Surrogate-model predictions

Crystal, Theory, Remark, W_sep [J/m^2]
Pa-3 CuS2(100) on Pm-3m ScAl3(100), estimated r2SCAN+rVV10, -, 3.12
V₃Sb(110) (Pm-3n)/lead fluoride (110) (Fm-3m), estimated r2SCAN+rVV10, this method failed a lab check: work of separation, 2.3
PdCoO₂(0001) (R-3m)/nickel disilicide (111) (Fm-3m), estimated r2SCAN+rVV10, -, 4.9
yttrium monoselenide (100) (Fm-3m)/PZT 50/50 (110) (I4mm) [perovskite (100)], estimated r2SCAN+rVV10, this method failed a lab check: work of separation, 2.14